# Neural-network predictions for known or invented materials (not first-principles results)

At the ML-r²SCAN+rVV10 level, As2Ga2InP (space group I-42d) shows a hole mass of 0.39 m_e.
At the ML-r²SCAN+U level, Ba2CoNbO6 (space group Immm) shows a hole mass of 1.65 m_e.
At the ML-r²SCAN+rVV10 level, BaK2S4Sn (space group I-4) shows a hole mass of 1.60 m_e.
According to ML-r²SCAN+rVV10, AgCeCsK2S4 (space group P21212) has a hole mass of 2.23 m_e.
At the ML-r²SCAN level, Li3Nb4O12 (space group P1) shows a hole mass of 6.5 m_e.
According to ML-r²SCAN+rVV10, BiIn3Se5Si3 (space group P41) has a hole mass of 1.03 m_e.
According to ML-r²SCAN+rVV10, CdCl10CsHfKLi2 (space group P-1) has a hole mass of 7.5 m_e.
According to ML-r²SCAN+rVV10, As6CdCuGaS6 (space group P21) has a hole mass of 1.79 m_e.
According to ML-r²SCAN, LaMgAl11O19 (space group P63mc) has a hole mass of 3.20 m_e.
At the ML-HSE06 with spin-orbit coupling where it matters, averaged at 300 K, over all directions level, Cd2MgSe3 (space group P-3m1) (carriers: holes) shows a mean hole mass in HSE06 of 0.64 mₑ.
At the ML-r²SCAN level, I2O6RbTl (space group Pnma) shows a hole mass of 2.36 m_e.
At the ML-r²SCAN+rVV10 level, AuBaLaOTe2 (space group Cmcm) shows a hole mass of 0.48 m_e.
At the ML-r²SCAN+U level, Ge2O8Te3 (space group P-1) shows a hole mass of 2.56 m_e.
At the ML-r²SCAN+rVV10 level, Bi7BrClH14N2Sb14 (space group Pna21) shows a hole mass of 0.74 m_e.
According to ML-r²SCAN, BiNi2O6V (space group P21/m) has a hole mass of 3.5 m_e.
At the ML-r²SCAN+rVV10, without spin-orbit coupling, averaged at 300 K, over all directions level, Bi2GeO5 (space group Cmc21) shows a mean hole mass of 2.10 mₑ.
At the ML-r²SCAN+rVV10 level, GaIO (space group C2/m) shows a hole mass of 0.91 m_e.
At the ML-r²SCAN+U level, SrCuPdF6 (space group C2) shows a hole mass of 24.0 m_e.
At the ML-r²SCAN level, BiCrNbO6 (space group Cmm2) shows a hole mass of 1.88 m_e.
At the ML-HSE06 with spin-orbit coupling where it matters, averaged at 300 K, over all directions level, Ti2Ni2AlBi (space group I-42d) shows a mean hole mass in HSE06 of 1.55 mₑ.
At the ML-r²SCAN+rVV10 level, AsN2SSb (space group P321) shows a hole mass of 0.82 m_e.
According to ML-r²SCAN+rVV10, In4O9Sc2 (space group Cmcm) has a hole mass of 2.72 m_e.
According to ML-r²SCAN, O2RbY (space group R-3m) has a hole mass of 2.27 m_e.
According to ML-r²SCAN, Ba3Nb4O15Sn (space group P4bm) has a hole mass of 2.84 m_e.